Learned estimates of DFT results for materials that may not exist (not calculations).

- Ca₄Ag₃Pb₂I₉Br₆ (#2): ML-G0W0 with spin-orbit coupling estimated E_g 3.95 eV
- a-Al-Si-O-N (cation ratio Al:Si = 74:26, N/(N+O) = 0.5): ML-r2SCAN+rVV10 (remark: a learned potential made the glass) mass density (ρ) 3.06 g cm⁻³
- amorphous indium aluminum germanium oxide (Al/(In+Al+Ge) = 0.1, Ge/(In+Al+Ge) = 0.07): ML-r2SCAN+rVV10 (remark: a learned potential made the glass) per-atom formation energy -1.92 eV/atom
- a-ZrHfYOx (Zr:Hf:Y = 54:27:19): ML-r2SCAN+rVV10 (remark: a learned potential made the glass) elastic modulus 138 GPa
- Cr₁₄Te₇Pt₃Se₂ (#123): ML-r2SCAN+rVV10 ħω_p 1.89 eV
- Cd₄CuNi₇Te₂O₁₄ (#141): ML-r2SCAN+U (remark: without LO-TO splitting) ω_max(Γ) 649 cm^-1
- amorphous La52Si42Ti6 oxide: an ML model of a learned potential mass density (ρ) 4.72 g cm⁻³
- GeTe (#84), Hᵢ center, under the most favorable growth conditions for the defect: ML-r2SCAN with HSE06 band edges (remark: further charges may be stable) E_form (E_F at midgap) 1.39 eV
- (310) CaAu₇In₂Si₂ surface (#12): ML-r²SCAN vacuum work function 4.34 eV
- Sc₂Pd₆B (#166): ML-r²SCAN estimated E_g 0.00 eV
- ZnAl₂GeN₄ (#82): ML-r²SCAN ε_∞ (r2SCAN) 4.81
- Fe–Co–Hf metallic glass (77 at.% Fe, 12 at.% Co and 11 at.% Hf): ML-r²SCAN (remark: a learned potential made the glass) per-atom formation energy 0.05 eV/atom
- Fe₄Ni₃Si (#71): ML-r²SCAN (remark: without LO-TO splitting) ω_max(Γ) 357 cm^-1
- a-Zr–B–P (54 at.% Zr, 33 at.% B and 13 at.% P): ML-r²SCAN (remark: a learned potential made the glass) per-atom formation energy -0.62 eV/atom
- crystalline W3Zr on amorphous ZrO2: ML-r²SCAN (remark: a learned potential made the glass; this method failed a lab check) effective metal work function 3.76 eV
- Sr₄Bi₈Pt₂Au (#150): ML-r2SCAN+rVV10 estimated E_g 0.00 eV
- AlₓGa₁₋ₓAs (x = 0.4375)/Al₀.₁₈₇₅Ga₀.₈₁₂₅As₀.₃₇₅P₀.₆₂₅ heterojunction on a (001) GaAs substrate: ML-HSE06+SOC (remark: this method failed a lab check) VBM of Al₀.₄₃₇₅Ga₀.₅₆₂₅As relative to Al₀.₁₈₇₅Ga₀.₈₁₂₅As₀.₃₇₅P₀.₆₂₅ 0.03 eV
- (100) CsSr₃Mg₃N₂₀ surface (#131): ML-r²SCAN surface energy 0.37 J/m²
- (010) Sc₂Ru₄Ga₃ surface (#12): ML-r²SCAN surface energy 1.74 J/m²
- K₂PbBr₄ (#55): ML-DD-r2SCANH with spin-orbit coupling estimated E_g 4.77 eV
- (110) Sc₁₆In₁₂Co₆Ir surface (#225): ML-r²SCAN vacuum work function 3.85 eV
- (101̄7) LaZn₃ surface (#166): ML-r2SCAN+rVV10 vacuum work function 3.38 eV
- MgV₂O₆ (#12), F_O center: ML-HSE (remark: further charges may be stable) (+1/0) CTL above the VBM 2.24 eV
- Na₃LaTi₂Nb₂O₁₂ (#5), F_O center, under the most favorable growth conditions for the defect: ML-r2SCAN with HSE06 band edges (remark: further charges may be stable) E_form (E_F at midgap) -1.43 eV